Machine-learning estimates, not calculations

Sr(101̄0)/β-Co(110) junction | estimated r2SCAN+rVV10 | work of separation per unit area: 2.42 J/m^2
NbIr(100)/TaS₂(0001) junction | estimated r2SCAN+rVV10 | work of separation per unit area: 2.99 J/m^2
Ir(001) on top of TaC(110) | estimated r2SCAN+rVV10 (remark: this method has passed no lab check, and failed one on pairs that react) | interface separation energy: 5.76 J/m^2
Sb₂Se₃(100)/cubic ZnS(100) junction | estimated r2SCAN+rVV10 | work of separation per unit area: 0.41 J/m^2
Fm-3m Ni(100) on Ibam Ba2ZnBi2(110) | estimated r2SCAN+rVV10 (remark: this method failed a lab check: work of separation) | work of separation per unit area: 1.47 J/m^2
Ni(001) on top of NbSi₂(112̄1) | estimated r2SCAN+rVV10 (remark: this method has passed no lab check, and failed one on pairs that react) | interface separation energy: 4.64 J/m^2
NiAl(110) on top of Mo-terminated Mo₃Si(001) | estimated r2SCAN+rVV10 (remark: this method has passed no lab check, and failed one on pairs that react) | interface separation energy: 3.28 J/m^2
Pb(110)/BiOI(001) junction | estimated r2SCAN+rVV10 (remark: this method failed a lab check: work of separation) | work of separation per unit area: 0.34 J/m^2
NbO(100)/LuRh₂(110) junction | estimated r2SCAN+rVV10 | work of separation per unit area: 3.85 J/m^2
YPtSb(110)/Ca₃GeO(121) junction | estimated r2SCAN+rVV10 | work of separation per unit area: 1.58 J/m^2
TmN(100)/ScAlO₃(100) junction | estimated r2SCAN+rVV10 | work of separation per unit area: 1.25 J/m^2
Ag(110)/PdSe₂(001) junction | estimated r2SCAN+rVV10 (remark: this method failed a lab check: work of separation) | work of separation per unit area: 1.07 J/m^2
KYS₂(0001)/CuInSe₂(101) junction | estimated r2SCAN+rVV10 | work of separation per unit area: 0.28 J/m^2
Pd(100)/NbGa₃(101) junction | estimated r2SCAN+rVV10 | work of separation per unit area: 3.93 J/m^2
ScB₂(0001)/YPt₃(110) junction | estimated r2SCAN+rVV10 | work of separation per unit area: 5.04 J/m^2
InTe(110)/ZrH₂(101) junction | estimated r2SCAN+rVV10 | work of separation per unit area: 1.19 J/m^2